Rough figures, taken from calculations and perturbed at random

Crystal & Space group & System & Theory & Remark & Charge-state transition level (3-/5-) referenced to the VBM [eV] \\
\hline
HfO2 & Pca21 & F on O's site next to Si on Hf's site & approximate DFT-HSE06 & some electrons of F_O–Si_Hf(-3) may be the host's own; some electrons of F_O–Si_Hf(-5) may be the host's own; F_O–Si_Hf(-5) may not be converged; the host may rearrange around F_O–Si_Hf(-5) & 5.56 \\